{"compound": "gallium selenide (GaSe)", "space_group": "P63/mmc, #194", "system": "nitrogen atom occupying a selenium lattice site (N(Se))", "method": "ML-HSE06 hybrid DFT", "remark": "further charges may be stable", "(0/−1) level relative to the valence band maximum [eV]": 0.24}